Estimated by a model fitted to DFT

Compound & Theory & Remark & W_sep [J/m^2] \\
\hline
hexagonal La(0001)/YCu₅(0001) & ML-predicted r2SCAN+rVV10 & - & 2.6 \\
Sc(0001) on B-ended TaB2(0001) (aluminium diboride structure) & ML-predicted r2SCAN+rVV10 & this method has passed no lab check, and failed one on pairs that react & 5.3 \\
Co(0001) on top of bismite-structured Bi₂O₃(010) & ML-predicted r2SCAN+rVV10 & this method failed a lab check: a work of adhesion's change between two substrates & 1.2 \\
Al(001) on top of In₂O₃(11−20) (corundum type) & ML-predicted r2SCAN+rVV10 & this method failed a lab check: a work of adhesion's change between two substrates & 2.5 \\